Machine-learning estimates, not calculations

ML-predicted r2SCAN+rVV10 run on CoAl2O4(100) (Fd-3m)/Zn3P2(001) (P4_2/nmc) interface finished: W_sep = 1.26 J/m2
ML-predicted r2SCAN+rVV10 run on P21/c MoO2(10-1) on P42/mnm CoF2(101) (remark: this method failed a lab check: work of separation) finished: W_sep = 2.27 J/m2
ML-predicted r2SCAN+rVV10 run on PdCoO2(0001) (R-3m)/Li3P(10-10) (P6_3/mmc) interface (remark: this method failed a lab check: work of separation) finished: W_sep = 2.26 J/m2
ML-predicted r2SCAN+rVV10 run on Ta2C(01-11) (P-3m1)/Lu(10-11) (P6_3/mmc) interface finished: W_sep = 3.43 J/m2
ML-predicted r2SCAN+rVV10 run on Pm-3n V3Sb(111) on Fd-3m YNi2(100) finished: W_sep = 3.57 J/m2
ML-predicted r2SCAN+rVV10 run on Ga(100) (Cmce)/LaNi2(111) (Fd-3m) interface finished: W_sep = 2.3 J/m2
ML-predicted r2SCAN+rVV10 run on R-3m As(0001) on P41212 TeO2(101) (remark: this method failed a lab check: work of separation) finished: W_sep = 0.28 J/m2
ML-predicted r2SCAN+rVV10 run on Co(0001) (P6_3/mmc)/Hf2Si(211) (I4/mcm) interface finished: W_sep = 4.17 J/m2
ML-predicted r2SCAN+rVV10 run on VN(100) (Fm-3m)/Co2B(101) (I4/mcm) interface finished: W_sep = 2.69 J/m2
ML-predicted r2SCAN+rVV10 run on Fm-3m Pd(100) on R-3m Ca2PI(10-14) (remark: this method failed a lab check: work of separation) finished: W_sep = 1.99 J/m2
ML-predicted r2SCAN+rVV10 run on Zr(0001) on WO3(001) (monoclinic tungsten trioxide structure) (remark: this method failed a lab check: a work of adhesion's change between two substrates) finished: W_sep = 3.44 J/m2
ML-predicted r2SCAN+rVV10 run on YSe(100) (Fm-3m)/Cr2AlC(10-10) (P6_3/mmc) interface finished: W_sep = 1.09 J/m2